Estimates, from a fitted model

# ML-estimated hardness [GPa]; ML-estimated shear modulus [GPa]; ML-estimated volume per atom [Å^3]; ML-estimated formation enthalpy [eV/atom]
LuSbS4 (C2/c), 2.43 21.8 23.2 -1.0
V5Si0.7Ge0.3B2, 19.2 160 11.43 -0.68
Cd1.4Ba0.6Si (cadmium barium silicide), 3.09 33.8 24.8 -0.27
CoAs4 (cobalt arsenide), 7.8 82 17.59 -0.21
BCu4Gd, 5.4 51 13.55 -0.20
Ti2InO (titanium indium oxide), 3.79 60 14.50 -1.5
HfPtWC3 (hafnium platinum tungsten carbide), 13.9 128 11.39 -0.34
Be3Al2Si6S18, 4.08 24.0 20.8 -1.0